# Values estimated by a neural network for possibly hypothetical materials

ML-r2SCAN+U run on ScCrO2Cl2 (R3) finished: electron effective mass = 3.3 electron masses
ML-r2SCAN+rVV10 run on CaF2 (C2/m), (010) facet finished: ionization energy = 7.93 eV
ML-HSE06 hybrid DFT run on V3SBr6Cl (Cm) finished: predicted band gap = 2.20 eV
ML-r2SCAN meta-GGA run on Dy4Zr3SnPd20 (P63/mmc) finished: formation energy = -0.86 eV per atom
ML-GW (G0W0@HSE06) run on ordered NiSe0.25S0.75 (R-3m) finished: predicted band gap = 0.52 eV
ML-r2SCAN meta-GGA run on LiGdH2O (Pnma), (010) facet, from the bulk band edges finished: ionization energy = 4.48 eV
ML-r2SCAN+rVV10 with HSE06 band edges run on Au (100)/LuNbO4 (010) (remark: this method failed a lab check) finished: electron barrier = 1.23 eV
ML-r2SCAN+rVV10 run on BaCeSb2 (R-3m) finished: shear modulus = 23.7 GPa
ML-HSE06 + SOC run on interface of GaSb with In0.1875Al0.0625Ga0.75Sb grown on InP(001) (remark: this method failed a lab check) finished: hole barrier from the first layer into the second = -0.04 eV
ML-r2SCAN+D4 run on Li3Zr2Pt4Te12 (P-3m1) finished: bulk modulus = 37.7 GPa
ML-r2SCAN on a learned potential's paths run on Hf4Sc3Al9 (P21/m), Al interstitial migration, path: the easiest finished: migration barrier = 0.77 eV
ML-r2SCAN with HSE06 band edges run on TiRh3 deposited on GaAs (001) (remark: this method failed a lab check) finished: electron barrier = 0.61 eV